# Learned estimates of DFT results for known or invented materials

compound	symmetry	system	method	remark	result
Ca2SrN2	No. 73	Ca_N center	ML-DD-RSH-CAM	further charges may be stable	transition level above valence band (0/-1) 2.28 eV
Ir2Co3MgCa5	No. 139	(1 1 8) surface plane	ML-DFT-r2SCAN	-	adsorption energy of H by r2SCAN -0.79 eV
ScCl3	No. 176	(10-10) surface plane	ML-r2SCAN+rVV10	-	ionization energy 8.35 eV
TiGa3 on Cd2SeTe(001)	-	-	ML-DFT-r2SCAN	-	interface energy 0.84 J/m²